{"compound": "wurtz-stannite Cu2MgSiS4(010)/pyrochlore Lu2Sn2O7(110) stack", "method": "ML-r2SCAN+rVV10 with HSE06 band edges", "valence band step from Lu2Sn2O7 to Cu2MgSiS4 [eV]": 2.06}
{"compound": "tetragonal K2PtCl4(100)/rhombohedral CaPtF6(01-12) stack", "method": "ML-r2SCAN+rVV10 with HSE06 band edges", "valence band step from CaPtF6 to K2PtCl4 [eV]": 2.99}
{"compound": "P63mc MgTe(11-20) on R-3m AgScO2(01-12)", "method": "ML-r2SCAN+rVV10 with HSE06 band edges", "valence band step from AgScO2 to MgTe [eV]": 1.14}
{"compound": "antifluorite Na2Te(111)/cubic LiBr(100) stack", "method": "ML-r2SCAN+rVV10 with HSE06 band edges", "valence band step from LiBr to Na2Te [eV]": 2.28}
{"compound": "trigonal MgI2(0001)/rhombohedral Th3N4(0001) stack, fit 2", "method": "ML-r2SCAN+rVV10 with HSE06 band edges", "valence band step from Th3N4 to MgI2 [eV]": -2.15}
{"compound": "half-Heusler LiAlGe(100)/rhombohedral LiRhO2(10-14) stack", "method": "ML-r2SCAN+rVV10 with HSE06 band edges", "valence band step from LiRhO2 to LiAlGe [eV]": 1.76}
{"compound": "C2/c Ba2ZnO3(001) on I4/mmm Ca4As2O(101)", "method": "ML-r2SCAN+rVV10 with HSE06 band edges", "valence band step from Ca4As2O to Ba2ZnO3 [eV]": -2.78}
{"compound": "cubic KBr(100)/tetragonal FeF2(001) stack", "method": "ML-r2SCAN+rVV10 with HSE06 band edges", "valence band step from FeF2 to KBr [eV]": -1.74}